Estimates, from a fitted model

For each compound: ML-estimated Young's modulus [GPa]; ML-estimated formation enthalpy [eV/atom]; ML-estimated atomic volume [Å³]; ML-estimated hardness H [GPa]; ML-estimated bulk modulus [GPa]
Ge3 Sc1: 131, -0.48, 18.03, 2.53, 87
Ca1 Mg3 O12 Zr4: 235, -3.6, 11.53, 11.8, 165
Ti0.4Nb0.6C: 510, -0.9, 10.73, 31.9, 279
CsN10: 17.1, 0.36, 16.38, 1.10, 14.4
Al1 Cu2 Fe1: 145, -0.13, 12.45, 3.31, 131
Zr0.96Nb0.04C: 404, -1.1, 13.17, 26.2, 224
C1 Ga1 N1 Ti3: 311, -1.2, 12.12, 4.43, 198
Ge2 K2 O6 Pd1: 57, -1.8, 15.75, 4.35, 49.0